Output of a DFT surrogate (not calculations)

When the β-(AlₓIn₁₋ₓ)₂O₃ (x = 0.75)/β-(InₓGa₁₋ₓ)₂O₃ (x = 0.125) heterojunction on β-Ga₂O₃(001) is calculated with an ML model of a dielectric-dependent hybrid+SOC (remark: this method failed a lab check), the valence band offset of β-Al₁.₅In₀.₅O₃ with respect to β-In₀.₂₅Ga₁.₇₅O₃ is -0.28 eV.
We ran ML-r²SCAN+rVV10 on amorphous Sc69Hf19Nb12 oxide (remark: a learned potential made the glass) and found that its formation energy relative to the pure elements is -3.66 eV per atom.